Rough figures, taken from calculations and perturbed at random

According to approximate HSE, a defect pair of vanadium incorporated on the Si sublattice and a C-on-Si antisite in 4H-silicon carbide has an E_bind for neutral pair from neutral constituents (energy cost of separating the pair) of 0.25 eV.
According to approximate HSE, a defect pair of Si incorporated on the Ge sublattice and Ga incorporated on the Ge sublattice (Si_Ge–Ga_Ge) in rutile germanium dioxide [P4_2/mnm, tetragonal] has an E_bind for (Ga_Ge-Si_Ge)^{-} from Ga_Ge^{-} + Si_Ge^{0} (energy cost of separating the pair) of 0.49 eV.